Estimates from a network trained on simulations for materials that may not exist:

We ran ML-r2SCAN on monoclinic Ir1 Mg8 Rh2 (C2/m, #12) and found that its largest sphere-integrated spin magnetisation is 0.4 Bohr magnetons.
When tetragonal Mn4 Pt5 Zn1 (P4/mmm, #123) is calculated with ML-r2SCAN, the largest sphere-integrated spin magnetisation is 4.0 Bohr magnetons.
We ran ML-r2SCAN+U on cubic Ca1 Ni3 O8 Sr1 (P4̄3m, #215) and found that its largest sphere-integrated spin magnetisation is 1.1 Bohr magnetons.
When tetragonal Co2 Nb3 Pt1 (P4/mmm, #123) is calculated with ML-r2SCAN, the largest sphere-integrated spin magnetisation is 1.5 Bohr magnetons.
We ran ML-r2SCAN on monoclinic Co1 La2 Ni1 Sb1 (P2₁/m, #11) and found that its largest sphere-integrated spin magnetisation is 1.5 Bohr magnetons.
When rhombohedral Cr1 F6 Li1 (R3̄m, #166) is calculated with ML-r2SCAN, the largest sphere-integrated spin magnetisation is 0.8 Bohr magnetons.
When tetragonal Cr6 Ga6 Ir2 Ti1 W3 Zn2 (I4/mmm, #139) is calculated with ML-r2SCAN, the largest sphere-integrated spin magnetisation is 2.4 Bohr magnetons.
When hexagonal Ag1 Gd1 Zn1 (P6̄2m, #189) is calculated with ML-r2SCAN, the largest sphere-integrated spin magnetisation is 7.2 Bohr magnetons.
We ran ML-r2SCAN on cubic Ni1 Sc3 (Pm3̄m, #221) and found that its largest sphere-integrated spin magnetisation is 0.3 Bohr magnetons.
When triclinic Ir5 Mn2 Rh5 (P1̄, #2) is calculated with ML-r2SCAN, the largest sphere-integrated spin magnetisation is 3.6 Bohr magnetons.
We ran ML-r2SCAN on monoclinic Cr2 O5 (C2/c, #15) and found that its largest sphere-integrated spin magnetisation is 1.1 Bohr magnetons.
We ran ML-r2SCAN on tetragonal In1 Mn2 Pd3 (P4/mmm, #123) and found that its largest sphere-integrated spin magnetisation is 4.2 Bohr magnetons.
When monoclinic Co2 Ga1 Hf8 (C2/m, #12) is calculated with ML-r2SCAN, the largest sphere-integrated spin magnetisation is 0.8 Bohr magnetons.
When tetragonal Cr3 Hf1 Rh4 (I4/mmm, #139) is calculated with ML-r2SCAN, the largest sphere-integrated spin magnetisation is 3.1 Bohr magnetons.
We ran ML-r2SCAN on monoclinic Au5 Ni6 Pd5 Pt4 (Pm, #6) and found that its largest sphere-integrated spin magnetisation is 1.1 Bohr magnetons.
When tetragonal Mo2 Pd9 Zn1 (P4/mmm, #123) is calculated with ML-r2SCAN, the largest sphere-integrated spin magnetisation is 1.3 Bohr magnetons.
We ran ML-r2SCAN on orthorhombic Cr18 Ge15 La1 Mn3 Ru2 (Amm2, #38) and found that its largest sphere-integrated spin magnetisation is 3.5 Bohr magnetons.
We ran ML-r2SCAN on Ca4Zn2Fe4Ge2CN (C2/m) and found that its largest sphere-integrated spin magnetisation is 2.4 Bohr magnetons.
When tetragonal Fe2 In1 Zr3 (P4/mmm, #123) is calculated with ML-r2SCAN, the largest sphere-integrated spin magnetisation is 2.0 Bohr magnetons.
When Mg2CoTiAs2 (Ibam) is calculated with ML-r2SCAN, the largest sphere-integrated spin magnetisation is 1.2 Bohr magnetons.
We ran ML-r2SCAN+rVV10 on tetragonal Cr1 Hg2 Te4 (I4̄2m, #121) and found that its largest sphere-integrated spin magnetisation is 3.2 Bohr magnetons.
When CaMoCl6 (C2/m) is calculated with ML-r2SCAN+rVV10, the largest sphere-integrated spin magnetisation is 1.3 Bohr magnetons.
We ran ML-r2SCAN+U+rVV10 on monoclinic F4 Ni1 (P2₁/c, #14) and found that its largest sphere-integrated spin magnetisation is 1.4 Bohr magnetons.
We ran ML-r2SCAN on Eu2HfH8 (Immm) and found that its largest sphere-integrated spin magnetisation is 6.7 Bohr magnetons.